README: all listed values are machine-learned estimates of what the stated method would give and should not be cited as calculations or measurements. Some random noise has been added.

If ML-predicted r²SCAN is used for interstitial lithium at the Ge(001) face beneath a layer of Ru (remark: an idealized interface), the resulting bulk-to-interface transfer energy (dopant energy at the best interface site minus that in the semiconductor) is -0.9 eV.
The ML-predicted r²SCAN dopant segregation energy for phosphorus substituting for Si at an interface site in the W5Si3 (W5Si3 type)/Si(111) stack (remark: an idealized interface) is -1.5 eV.
The ML-predicted HSE06 number for the total vacancy-dopant binding energy of a complex of one vacancy and three Sb and one Al on adjoining lattice sites in diamond cubic Si (Fd-3m) (remark: all defects neutral) is about 5.8 eV.
The predicted E_bind for neutral defects (positive if bound) for a vacancy of Be next to interstitial Mo in wurtzite BeO (P63mc), using ML-predicted HSE06, is 12.52 eV.
In this work, the work of separation after relaxation for Ag(111) in contact with Ti-terminated Ti5Si3(0001) across an interface containing chlorine at 0.29 monolayer coverage (remark: this method has passed no lab check, and failed one on pairs that react) at the ML-predicted r²SCAN+rVV10 level is 0.64 J m⁻².
Here the E_bind (positive means attraction) for neutral defects for Na_i-Cr_i in Ge is given by ML-predicted HSE06 as 0.8 eV.
The segregation energy (final minus initial energy as the dopant leaves the semiconductor interior for the best interface site) that ML-predicted r²SCAN assigns to interstitial nitrogen placed at the ZrGe2-on-Ge(001) interface (remark: an idealized interface) is about -3.4 eV.
System: the vacancy-Co pair (v(Ge)–Co(Ge)) in zinc blende Si₀.₅Ge₀.₅ (ordered alloy structure); functional: ML-predicted HSE06; E_bind (neutral defects, positive means attraction): 0.4 eV.
The ML-predicted HSE06 binding energy E<sub>b</sub> (positive = bound) for neutral defects for a nearest-neighbor Zr<sub>Ge</sub>–Zn<sub>Ge</sub> pair in diamond-cubic Ge (Fd-3m) is 0.28 eV.
This section concerns the La-Zn pair (LaGe–ZnGe) in diamond-cubic Ge, whose binding energy (positive if they attract) (between neutral defects) in ML-predicted HSE06 is 1.4 eV.
Density functional theory with ML-predicted r²SCAN puts the energy of segregation (dopant at the optimal interface site minus dopant in the semiconductor) for a single manganese interstitial located at the Si(001)/PtIn2 boundary (remark: an idealized interface) at -1.7 eV.
The value we adopt for the ML-predicted HSE06 total vacancy-dopant binding energy of a monovacancy with one Zn and two Ga substituted in its first shell in diamond cubic Si (Fd-3m) (remark: all defects neutral) is about 4.6 eV.
Using ML-predicted r²SCAN, we find that the segregation energy (energy change on moving the dopant from inside the semiconductor to its most stable interface site) for ErAs on Ge(110) with a substitutional beryllium atom at the interface (remark: an idealized interface) is -1.7 eV.
This section concerns In(101) deposited over sulfur at 4.6 atoms per nm² on baddeleyite-type HfO2(-111) (remark: not checked against measurements), whose relaxed interfacial work of separation in ML-predicted r²SCAN is 0.5 J m⁻².
If ML-predicted HSE06 is used for a Bi–Zn defect pair (Bi_W–Zn_i) in 2H-WSe2, the resulting complex binding energy (isolated defects minus complex) for neutral defects is about 1.8 eV.
